Estimates from a network trained on simulations for known or invented materials (not simulated directly)

According to ML-r²SCAN, YRu2Si (space group Cmcm) has a plasmonic quality −ε1/ε2 at 633 nm of 0.07.
According to ML-r²SCAN, Hf6In2B (space group Fm-3m) has a plasmonic quality −ε1/ε2 at 633 nm of 0.03.
At the ML-r²SCAN+rVV10 level, SiMn2Te6 (space group I4/mmm) shows a plasmonic quality −ε1/ε2 at 633 nm of 0.06.
At the ML-r²SCAN+rVV10 level, ZrBeAl (space group P-6m2) shows a plasmonic quality −ε1/ε2 at 633 nm of 0.02.
According to ML-r²SCAN, SrMg2AuGa (space group I4mm) has a plasmonic quality −ε1/ε2 at 633 nm of 0.71.
At the ML-r²SCAN level, PdPt3Ga2 (space group Pmc21) shows a plasmonic quality −ε1/ε2 at 633 nm of 0.21.
According to ML-r²SCAN, Sc4Ba2InAg (space group R-3m) has a plasmonic quality −ε1/ε2 at 633 nm of 0.14.
At the ML-r²SCAN level, B3CuGa (space group Pm-3m) shows a plasmonic quality −ε1/ε2 at 633 nm of 0.41.